Estimates for ideal, clean interfaces

Rb2Se3 (110) covered by Ba2ZnSb2 (110) by ML-r2SCAN+rVV10 => work of separation (WoS) 0.55 J m⁻²
La4Ti3O12 (01-12) covered by SnNb2O6 (100) by ML-r2SCAN+rVV10 => work of separation (WoS) 0.81 J m⁻²
TiSi2 (111) (Fddd) covered by SmRh (110) by ML-r2SCAN+rVV10 => work of separation (WoS) 2.85 J m⁻²
ScAlCO (01-12) covered by monoclinic HfO2 (10-1) by ML-r2SCAN+rVV10 => work of separation (WoS) 1.59 J m⁻²
Fd-3m TiW(100) [bcc (100)] on P42/mnm FeF2(101) by ML-r2SCAN+rVV10 (remark: this method failed a lab check: work of separation) => work of separation (WoS) 2.19 J m⁻²
Pna21 MgGeN2(100) on Pmc21 ScAlN2(110) [wurtzite (10-10)] by ML-r2SCAN+rVV10 => work of separation (WoS) 3.87 J m⁻²
YMg (110) covered by W2B (001) by ML-r2SCAN+rVV10 => work of separation (WoS) 3.39 J m⁻²
In4Te3 (010) covered by Nb3B2 (110) by ML-r2SCAN+rVV10 (remark: this method failed a lab check: work of separation) => work of separation (WoS) 1.82 J m⁻²